Task: estimate the ML-r²SCAN result for Fe73Si9B18 metallic glass (at.%) (remark: a learned potential made the glass).
Answer: mass density ρm 7.1 g/cm³

Task: estimate the ML-r²SCAN+rVV10 result for a-Ge12As29Sb40S19 (at.%) (remark: a learned potential made the glass).
Answer: mass density ρm 5.1 g/cm³